crystal, method, remark, n-type Schottky barrier [eV]
Ta2Si/SiGe (100) interface, ML-r2SCAN with HSE06 band edges, this method failed a lab check, 0.59